Rough figures, taken from calculations and perturbed at random

- SrTiO3 [I4/mcm], N migration by the interstitial mechanism, tetragonal, charge +3: approximate r²SCAN migration barrier (within the (0 0 1) plane) 0.74 eV